formula, theory, remark, work of separation [J/m²]
film of Pm-3m LiTl(110) on Cc Cu2GeS3(010), ML-r²SCAN+rVV10, this method failed a lab check, 1.2
"F-43m CdSe(110) on P-3m1 Sb2Te(0001), fit 2", ML-r²SCAN+rVV10, this method failed a lab check, 0.3
Pmn21 Cu2MgSiS4(110) on P-1 In4Sn3O12(001), ML-r²SCAN+rVV10, this method failed a lab check, 0.9
film of Cmcm VB(010) on Fd-3m NdPt2(110), ML-r²SCAN+rVV10, this method failed a lab check, 3.9
film of Fm-3m YH2(111) on Fm-3m Cs2GeF6(111), ML-r²SCAN+rVV10, this method failed a lab check, 0.3
film of I4/mcm Zr2Ni(101) on R-3m MgB9N(10-11), ML-r²SCAN+rVV10, this method failed a lab check, 4.2
"Imm2 Cu2SnTe3(101) on P-4m2 InGaAs2(001) [zincblende (100)], fit 2", ML-r²SCAN+rVV10, this method failed a lab check, 0.9
film of P6222 NbSi2(0001) on Fm-3m CaS(100), ML-r²SCAN+rVV10, this method failed a lab check, 1.0
film of R-3m NaN3(01-12) on P42/mnm GeO2(100), ML-r²SCAN+rVV10, this method failed a lab check, 0.6
film of Pm-3m Ti3AlN(100) on P-421m BaS3(001), ML-r²SCAN+rVV10, this method failed a lab check, 3.4
film of C2/m Ga2O3(100) on Pnma MoO3(100), ML-r²SCAN+rVV10, this method failed a lab check, 0.3
Pm-3m TbZn(111) on Pm-3n W(111), ML-r²SCAN+rVV10, this method failed a lab check, 4.4
film of Pbam Ti9Se2(010) on P2/c ScTaO4(010), ML-r²SCAN+rVV10, this method failed a lab check, 1.6
film of P-4m2 AlInAs2(100) [zincblende (110)] on I-42d AgAlS2(101), ML-r²SCAN+rVV10, this method failed a lab check, 0.8
film of F-43m SiC(110) on R-3m RbTmS2(0001), ML-r²SCAN+rVV10, this method failed a lab check, 0.4
Pm-3m LaSn3(100) on P21/c HfO2(10-1), ML-r²SCAN+rVV10, this method failed a lab check, 1.2